# Values estimated by a neural network for real and hypothetical materials (not calculations)

ML-r2SCAN+rVV10 predicts that amorphous Sr87La7Si6 oxide (remark: a learned potential made the glass) has a material density of 4.5 g/cm3. ML-r2SCAN+rVV10 predicts that a-As$_{10}$Te$_{66}$S$_{24}$ (remark: a learned potential made the glass) has a material density of 5.0 g/cm3. ML-r2SCAN+rVV10 gives amorphous Si21Te59Se20 (remark: a learned potential made the glass) a material density of 4.6 g/cm3. ML-r2SCAN+rVV10 gives a-In$_{78}$Sb$_{6}$Se$_{16}$ (remark: a learned potential made the glass) a material density of 6.3 g/cm3. ML-r2SCAN+rVV10 gives a-Mg$_{0.43}$Al$_{0.41}$W$_{0.16}$O$_{0.747}$N$_{0.519}$ (remark: a learned potential made the glass) a material density of 4.2 g/cm3. ML-r2SCAN meta-GGA gives Fe$_{50}$Ti$_{30}$B$_{20}$ amorphous alloy (at.%) (remark: a learned potential made the glass) a material density of 6.2 g/cm3. ML-r2SCAN+rVV10 predicts that a-(Al$_{2}$O$_{3}$)$_{0.344}$(SiO$_{2}$)$_{0.473}$(K$_{2}$O)$_{0.183}$ (remark: a learned potential made the glass) has a material density of 2.4 g/cm3. ML-r2SCAN+rVV10 gives a-AlHfLaON (21.3 at.% Al, 16.5 at.% Hf, 2.4 at.% La, 41.8 at.% O and 17.9 at.% N) (remark: a learned potential made the glass) a material density of 6.5 g/cm3. ML-r2SCAN+rVV10 predicts that a-(Al$_{2}$O$_{3}$)$_{0.341}$(HfO$_{2}$)$_{0.519}$(Y$_{2}$O$_{3}$)$_{0.141}$ (remark: a learned potential made the glass) has a material density of 6.1 g/cm3. ML-r2SCAN+rVV10 gives a-(HfO$_{2}$)$_{0.47}$(TeO$_{2}$)$_{0.437}$(Y$_{2}$O$_{3}$)$_{0.093}$ (remark: a learned potential made the glass) a material density of 6.8 g/cm3. ML-r2SCAN meta-GGA gives Mg$_{59}$Hf$_{19}$C$_{22}$ amorphous alloy (remark: a learned potential made the glass) a material density of 4.5 g/cm3. ML-r2SCAN meta-GGA predicts that Ta$_{46}$Y$_{28}$La$_{18}$Zr$_{8}$ amorphous alloy (remark: a learned potential made the glass) has a material density of 9.1 g/cm3. ML-r2SCAN+rVV10 predicts that a-(ZrO$_{2}$)$_{0.936}$(P$_{2}$O$_{5}$)$_{0.064}$ (remark: a learned potential made the glass) has a material density of 5.1 g/cm3. ML-r2SCAN+rVV10 predicts that a-(Al$_{2}$O$_{3}$)$_{0.48}$(Nb$_{2}$O$_{5}$)$_{0.3}$(Sc$_{2}$O$_{3}$)$_{0.22}$ (remark: a learned potential made the glass) has a material density of 4.0 g/cm3. ML-r2SCAN meta-GGA gives a-Ti$_{41}$Ir$_{7}$Te$_{52}$ (remark: a learned potential made the glass) a material density of 6.1 g/cm3. ML-r2SCAN+rVV10 predicts that amorphous Ti68Pb32 oxide (remark: a learned potential made the glass) has a material density of 5.7 g/cm3. ML-r2SCAN+rVV10 gives a-Hf$_{0.74}$Si$_{0.26}$O$_{0.8}$N$_{0.8}$ (remark: a learned potential made the glass) a material density of 8.4 g/cm3. ML-r2SCAN+rVV10 gives a-Si$_{31}$As$_{9}$Se$_{60}$ (remark: a learned potential made the glass) a material density of 3.4 g/cm3. ML-r2SCAN+rVV10 predicts that a-Ga$_{5}$Sb$_{65}$Se$_{30}$ (remark: a learned potential made the glass) has a material density of 5.7 g/cm3. ML-r2SCAN meta-GGA gives a-Fe$_{52}$Si$_{18}$B$_{30}$ (remark: a learned potential made the glass) a material density of 6.4 g/cm3. ML-r2SCAN+rVV10 gives a-As$_{13}$Te$_{21}$Se$_{66}$ (remark: a learned potential made the glass) a material density of 4.7 g/cm3. ML-r2SCAN+rVV10 predicts that a-Ti$_{0.97}$Al$_{0.03}$O$_{0.794}$N$_{0.794}$ (remark: a learned potential made the glass) has a material density of 4.2 g/cm3. ML-r2SCAN+rVV10 predicts that a-In$_{17}$As$_{6}$Se$_{63}$S$_{14}$ (remark: a learned potential made the glass) has a material density of 4.6 g/cm3. ML-r2SCAN+rVV10 predicts that a-Ta$_{46}$Te$_{42}$Se$_{12}$ (remark: a learned potential made the glass) has a material density of 9.4 g/cm3.